Neural-network predictions for materials that may not exist (not first-principles results)

When Zn2Ca2Sr3 (C2/m) is calculated with ML-DFT (r2SCAN), the E-modulus is 22.9 GPa.
We ran ML-DFT (r2SCAN) on SnAl3Ga4Y2 (P-4m2) and found that its E-modulus is 51 GPa.
When Sn2OS (P2_1/c) is calculated with ML-r2SCAN+rVV10, the E-modulus is 42.4 GPa.
When Pu2KO6 (Amm2) is calculated with ML-r2SCAN+rVV10, the E-modulus is 102 GPa.
We ran ML-DFT (r2SCAN) on PuSb (Pmmm) and found that its E-modulus is 71 GPa.
We ran ML-DFT (r2SCAN) on TbY2MgO (P4/mmm) and found that its E-modulus is 120 GPa.
When Rh2CoGa4Ca (Cmcm) is calculated with ML-DFT (r2SCAN), the E-modulus is 117 GPa.
We ran ML-r2SCAN+rVV10 on Dy5S4F7 (I4/mmm) and found that its E-modulus is 163 GPa.
We ran ML-r2SCAN+U on ZnAl2MgO6 (P1) and found that its E-modulus is 242 GPa.
We ran ML-DFT-PBEsol on Y2Mg6Sc3TiPt3 (Pmmm) and found that its E-modulus is 80 GPa.
When Ge8Sn7WTe16 (Cm) is calculated with ML-r2SCAN+rVV10, the E-modulus is 55 GPa.
We ran ML-r2SCAN+rVV10 on Gd(OH)2Br (P21/m) and found that its E-modulus is 62 GPa.